Within ML-r2SCAN, YPt2Ag [P4/mmm, no. 123] is found to have a real permittivity ε′ at 633 nm of 1.9.
Within ML-r2SCAN, LaAuOS [Cmme, no. 67] (at 300 K) is found to have a median group velocity vg of the heat carriers of 1.89 km s⁻¹.
Within ML-r2SCAN+rVV10, GaSeO3Cl2F [Pm] is found to have a total magnetic moment per atom of 0.000 Bohr magnetons per atom.
Sc4U2O [I4/mmm] was studied in ML-r2SCAN, where its vibrational Helmholtz free energy at 200 K equals 8.1 meV per atom.
Within ML-r2SCAN+rVV10, Y6Pb2MnTe3 [C2/m, no. 12] is found to have an imaginary part of the interband dielectric function at 1.5 eV of 12.4.
Ti5Ge2Mo3S8O12 [P-1, no. 2] was studied in ML-r2SCAN, where its magnetic energy difference ΔE = E_other − EFM (lowest-energy other order) equals -10 meV per magnetic atom.
Fe2VSb [P21] was studied in ML-r2SCAN, where its absolute spin polarisation at the Fermi level equals 15.1 %.
CaMg7Ni5 [P21/m, no. 11] was studied in ML-r2SCAN, where its cohesive energy with SOC equals 2.92 eV per atom.